Predictions of a model fitted to DFT

With ML-r2SCAN+rVV10 with HSE06 band edges, we obtain for InSe(0001) (P-6m2) contacted by antifluorite Rh2P(111) (remark: this method failed a lab check) a Schottky barrier to the conduction band of -0.06 eV. Calculations on I41/amd Mo2N(101) on P63/mmc BN(0001) with ML-r2SCAN+rVV10 with HSE06 band edges (remark: this method failed a lab check) yield a Schottky barrier to the conduction band of 1.95 eV. Calculations on trigonal Ge2As2Te5(0001) contacted by cubic VN(100) with ML-r2SCAN+rVV10 with HSE06 band edges (remark: this method failed a lab check) yield a Schottky barrier to the conduction band of -0.14 eV. With ML-r2SCAN+rVV10 with HSE06 band edges, we obtain for rhombohedral CaSnF6(01-12) contacted by orthorhombic RuB2(110) (remark: this method failed a lab check) a Schottky barrier to the conduction band of 1.57 eV. With ML-r2SCAN+rVV10 with HSE06 band edges, we obtain for cubic CaS(100) contacted by cubic NiAl(110) (remark: this method failed a lab check) a Schottky barrier to the conduction band of 1.12 eV. With ML-r2SCAN+rVV10 with HSE06 band edges, we obtain for tetragonal LuPO4(110) contacted by cubic Ir(111) (remark: this method failed a lab check) a Schottky barrier to the conduction band of 3.94 eV. Calculations on P-6m2 WN(10-10) on P212121 Ag2GeO3(011) with ML-r2SCAN+rVV10 with HSE06 band edges (remark: this method failed a lab check) yield a Schottky barrier to the conduction band of -0.11 eV. Calculations on cubic SrTiO3(100) contacted by tetragonal CuAu(101) with ML-r2SCAN+rVV10 with HSE06 band edges (remark: this method failed a lab check) yield a Schottky barrier to the conduction band of 0.38 eV. With ML-r2SCAN+rVV10 with HSE06 band edges, we obtain for rhombohedral NaLuS2(10-14) contacted by tetragonal SrNb4O6(001), coincidence cell 3 (remark: this method failed a lab check) a Schottky barrier to the conduction band of 1.13 eV. With ML-r2SCAN+rVV10 with HSE06 band edges, we obtain for rhombohedral Ga3PO7(11-20) contacted by fcc Al(100) (remark: this method failed a lab check) a Schottky barrier to the conduction band of 0.77 eV. With ML-r2SCAN+rVV10 with HSE06 band edges, we obtain for tetragonal Pb2ZrTiO6(110) [perovskite (100)] contacted by cubic LuPd(111) (remark: this method failed a lab check) a Schottky barrier to the conduction band of 0.32 eV. Calculations on monoclinic ZrS3(001) contacted by hexagonal ScB2(10-11) with ML-r2SCAN+rVV10 with HSE06 band edges (remark: this method failed a lab check) yield a Schottky barrier to the conduction band of 0.15 eV.